Task: estimate the ML-r2SCAN result for Cu3Lu7 (C2/m, #12).
Answer: root-mean-square Fermi velocity 2.3 ×10⁵ m/s

Q: What does ML-r2SCAN give for Ag6PtGe (P4/mmm, #123)?
A: The E is 77 GPa.

Task: estimate the ML-r2SCAN result for La2PtAgBi2O2 (P-4m2, #115).
Answer: Debye temp. 191 K

Task: estimate the ML-r2SCAN+U shifted to the HSE06 gap result for ZnCo2GeO6 (R3, #146).
Answer: static index of refraction (electronic only) 2.3

Task: estimate the ML-r2SCAN result for a neutral samarium monovacancy (V(Sm)) in SmRuSi2 (Cmcm, #63) (remark: 4f moments left out).
Answer: vacancy-induced change in total magnetic moment 0.00 Bohr magnetons

Q: What does ML-r2SCAN give for KCrSnSe4 (Imma)?
A: The energy change from FM to the most stable non-FM ordering is -5 meV per magnetic atom.

Task: estimate the ML-r2SCAN result for a neutral oxygen monovacancy (V(O)) in Cs8Ho2O7 (P21/c, #14) (remark: 4f moments left out).
Answer: vacancy-induced change in total magnetic moment 0.00 Bohr magnetons

Q: What does ML-r2SCAN+rVV10 give for CdZn2Be2S5 (Cmc21, #36)?
A: The magnetic moment is 0.00 μ_B/atom.

Task: estimate the ML-r2SCAN result for MgScOSe (P4/nmm, #129).
Answer: centroid of the phonon DOS 252 cm-1

Task: estimate the ML-r2SCAN result for La3Nb6Zn12Fe22Sn2 (Pbam).
Answer: C_abs/V of a small sphere in water (400–700 nm) 14 μm²/μm³

Q: What does ML-r2SCAN give for SrTe2O5 (P21/c, #14)?
A: The polaron binding energy for electrons is 201 meV.

Q: What does ML-r2SCAN+U give for Mg14SrMnO16 (Pmmm, #47)?
A: The highest phonon frequency ω_max is 728 cm-1.

Task: estimate the ML-r2SCAN shifted to the HSE06 gap result for MgSrIn4S8 (R3m, #160).
Answer: ordinary refractive index at 589 nm 2.6

Task: estimate the ML-r2SCAN result for CuAgB (Fdd2, #43).
Answer: density of states at the Fermi level 0.19 per eV per atom

Q: What does ML-r2SCAN give for Zn2TaN3 (Cmc21, #36)?
A: The maximum thickness-shear electromechanical coupling coefficient k² is 3 %.

Q: What does ML-r2SCAN give for a neutral nitrogen monovacancy (V(N)) in Mg3WN4 (Pmn21, #31)?
A: The vacancy-induced change in total magnetic moment is 1.03 Bohr magnetons.

Task: estimate the ML-r2SCAN result for Mn3Fe3SnPt (P-1).
Answer: net magnetization 0.55 T

Task: estimate the ML-r2SCAN result for MnZnGe (P4/nmm).
Answer: single-crystal elastic constant C66 44 GPa

Q: What does ML-r2SCAN+U give for K3Mn2SbO6 (C2/m, #12) (calculated at 300 K)?
A: The coherence contribution to lattice thermal conductivity in percent is 8.

Task: estimate the ML-r2SCAN+rVV10 result for Nb2PtTe6 (C2/m, #12).
Answer: C_abs/V of a small sphere in water (400–700 nm) 10 μm²/μm³

Q: What does ML-r2SCAN+rVV10 give for SnAlAs2 (Cm, #8)?
A: The C_abs/V of a small sphere in water (700–1350 nm) is 4.9 μm²/μm³.

Q: What does ML-r2SCAN give for Au2WO3 (C2/m, #12)?
A: The DOS at the Fermi level is 0.14 per eV per atom.

Q: What does ML-r2SCAN give for Cs2CrAs2AuSe4S2 (C2/m, #12)?
A: The r2SCAN band gap without spin-orbit coupling is 1.2 eV.

Task: estimate the ML-r2SCAN+rVV10 result for MgSnTe3 (C2/m, #12).
Answer: DOS at the Fermi level 0.10 per eV per atom